# Machine-learning estimates (not calculations)

cubic Ta$_2$N (No. 227), V$_{N}$[0] center, in the nitrogen-rich limit by ML-r²SCAN → ΔE$_f$ 2.9 eV
Ca2Mn6CrFe3O15 (P-4n2) by ML-r2SCAN+U → G 60 GPa
CaZr0.75Sn0.25O3/Ca0.5Pb0.5ZrO3 on LaInO3(001) by an ML model of a dielectric-dependent hybrid + SOC (remark: this method failed a lab check) → valence band offset E$_v$(CaZr$_{0.75}$Sn$_{0.25}$O$_3$) − E$_v$(Ca$_{0.5}$Pb$_{0.5}$ZrO$_3$) -1.4 eV
monoclinic Cs$_2$Ge$_2$Se$_5$ (No. 15), V$_{Se}$[0] center, in the selenium-rich limit by ML-r2SCAN+rVV10 → ΔE$_f$ 1.1 eV
monoclinic InGa$_2$BO$_6$ (No. 15), (110) face, from the bulk band edges by ML-r²SCAN → ionization energy 7.5 eV
monolayer WSSe (Se side down) on Ag(100) by ML-r2SCAN+rVV10 with HSE06 band edges (remark: this method failed a lab check) → n-type SBH 0.8 eV
amorphous SiO2/HfO2 with an oxide layer of 75% La and 25% Al by ML-r²SCAN (remark: a learned potential made the glass; this method failed a lab check; the HfO2 is largely crystalline) → ΔV$_{th}$ -0.51 V
Pm-3m ScPt(110) on P21/c TaON(111) by ML-r2SCAN+rVV10 (remark: this method failed a lab check) → work of separation per unit area 2.3 J m-2